Estimates for ideal, clean interfaces

Task: estimate the surrogate r²SCAN+rVV10 result for a film of molybdenum(110) [Im-3m] on Ti₂AlC(0001) [P6₃/mmc].
Answer: work of separation 4.96 J/m²

Q: What does surrogate r²SCAN+rVV10 give for a film of thorium(111) [Fm-3m] on VRh₃(111) [Pm-3m]?
A: The work of separation is 4.11 J/m².

Q: What does surrogate r²SCAN+rVV10 give for a film of Co₂MnGe(110) [Fm-3m] on ScPd₃(111) [Pm-3m]?
A: The work of separation is 3.56 J/m².

Task: estimate the surrogate r²SCAN+rVV10 result for CuAu(101) on VN(110) (rock salt structure) (remark: this method has passed no lab check, and failed one on pairs that react).
Answer: work of separation 2.25 J/m²

Task: estimate the surrogate r²SCAN+rVV10 result for Pnnm InS(100) on Pm-3m RbAu(110).
Answer: work of separation 0.61 J/m²

Q: What does surrogate r²SCAN+rVV10 give for a film of rhenium(10-10) [P6₃/mmc] on dicobalt silicide (101) [Pnma]?
A: The work of separation is 5.53 J/m².

Q: What does surrogate r²SCAN+rVV10 give for a film of cobalt(111) [Fm-3m] on barium zincate (10-10) [P3₁21] (remark: this method failed a lab check: work of separation)?
A: The work of separation is 1.65 J/m².

Q: What does surrogate r²SCAN+rVV10 give for R-3m NaRhO2(0001) on I4/mmm Na2HgO2(001)?
A: The work of separation is 0.77 J/m².